Estimates, from a fitted model

Columns: ML-estimated electrical resistivity [μΩ cm]; ML-estimated highest optical phonon frequency [cm⁻¹]; ML-estimated melting point [kelvins]
TmAsS: 161 282 1900
CuGeSb: 39.6 241 750
Fe3.3Ge0.25Sn0.75: 73 284 1400
Sr0.95Pr0.05: 31.0 114 960
Pm-3m Ce3InB0.0093C0.9247N0.025: 158 330 1500
HfNi5: 45.6 326 1700
Ni3CdO: 51 438 1300
ZrTaInC: 36.2 586 2300
As5Ru12: 164 305 1600
CePtIn3.9Zn0.1: 39.3 184 1300
ZrPdB: 76 571 2000
V2AgGa: 96 264 1500
Ga5Rh3: 70 268 1400
Gd(OsGe)2: 89 285 2100
Rb24Au136: 12.6 153 1200
Nd3Ni2C6: 99 1196 1800
Ba2Mg3Co9As7: 98 334 1400
LuP2Pt2C: 163 871 1600
HfZrTaNbS4: 100 387 2100
As7Ni16Ti6: 286 335 1500
Eu3Mn8Sn4: 290 231 1400
Nb5Si0.13P0.87B2: 44.5 600 2700
Hf3Si5: 64 435 2100
EuFe2Ge2 (No. 139): 212 275 1400